# Properties predicted by machine learning

Crystal  Symmetry  Theory  Second-order elastic constant C44 [GPa]
Gd4Mn3Mg  Pmm2  ML-r²SCAN  30.0
Y2AgC  P21/m  ML-r²SCAN  33.4
monoclinic Sr2La3PaN6  No. 12  ML-r²SCAN  62.7
hexagonal CaCu24Ni18Ge3  No. 189  ML-r2SCAN+rVV10  54.9
LaSi2  P4332  ML-r²SCAN  41.4
rhombohedral BiYSe2  No. 166  ML-r2SCAN+rVV10  8.0
tetragonal Hf3Cu  No. 123  ML-r²SCAN  73.0
monoclinic La3AuNi3  No. 12  ML-r²SCAN  18.5
tetragonal Ag16SnHg8Ge7S32  No. 121  ML-r²SCAN  17.7
SrMgSn2O6  R-3  ML-r2SCAN+rVV10  38.0
Cs2NaScF6  Fm-3m  ML-r2SCAN+rVV10  23.2
orthorhombic AlInGa3Fe4Pd3  No. 65  ML-r²SCAN  58.7
monoclinic La2Gd4O9  No. 5  ML-r²SCAN  56.3
Co2Ni2Ga  R-3m  ML-r²SCAN  58.5
monoclinic Ca2ZnAsP  No. 11  ML-r²SCAN  30.1
orthorhombic Sc3Ti2V3Tc2Ru5  No. 63  ML-r²SCAN  82.0
monoclinic Cr5W2Mo5  No. 12  ML-r²SCAN  121.6
CoPt4  R-3m  ML-r²SCAN  52.9
tetragonal Pd2Ni3RhGa4  No. 115  ML-r²SCAN  79.9
Sc3Ti6In3Te10Ru6  C2  ML-r²SCAN  43.0
trigonal lithium hexafluoroantimonate  No. 163  ML-r²SCAN  24.1
tetragonal MnRu5Co4  No. 123  ML-r²SCAN  161.2
CsReH2I7F6  P-3  ML-r2SCAN+rVV10  6.0
tetragonal Ge6AuZn  No. 139  ML-r²SCAN  26.7
orthorhombic CaMg4Pd  No. 51  ML-r²SCAN  30.3
Sr6Mn2Ga4Ge5Rh  I-43m  ML-r²SCAN  36.8
hexagonal Ba2PdCuP2  No. 187  ML-r²SCAN  35.4
cubic MgPd2Ga  No. 225  ML-r²SCAN  75.0
orthorhombic La2Pd5Al3  No. 72  ML-r²SCAN  30.1
MnGe(BO3)2  P-1  ML-r2SCAN+U  62.8
trigonal BaY6Ge3B6O24F2  No. 156  ML-r²SCAN  63.7
triclinic lithium ditungstate  No. 2  ML-r2SCAN+U  27.7